Estimated by a model fitted to DFT

Q: What does surrogate r2SCAN give for O-vacancy-assisted migration of O-site N in HfO2 (hafnia) (P21/c, no. 14) (monoclinic, singly positive)?
A: The migration barrier is 2.24 eV.